According to ML-r2SCAN+rVV10, tetragonal KS (I4/mcm, tetragonal) has an electron effective mass along the c axis of 0.48 m0.
According to ML-r2SCAN+U+rVV10, orthorhombic FeTlI4 (Pnna, orthorhombic) has an electron effective mass along the c axis of 11.4 m0.
According to ML-r2SCAN, rhombohedral TcPu2Li3Sr7N11 (R-3, rhombohedral) has an electron effective mass along the c axis of 7.2 m0.
At the ML-r2SCAN+rVV10 level, tetragonal AgErTe2 (P-421m, tetragonal) shows an electron effective mass along the c axis of 0.47 m0.
According to ML-r2SCAN, Ba2Sr3CaMg2Ge4O16 (P3m1) has an electron effective mass along the c axis of 0.42 m0.
According to ML-r2SCAN+rVV10, monoclinic Ga2ZnTe4 (Pc, monoclinic) has an electron effective mass along the c axis of 0.36 m0.
At the ML-r2SCAN level, triclinic BaS3O10 (P-1, triclinic) shows an electron effective mass along the c axis of 0.67 m0.
According to ML-r2SCAN, tetragonal CuLa2SrO5 (I4/mcm, tetragonal) has an electron effective mass along the c axis of 11.3 m0.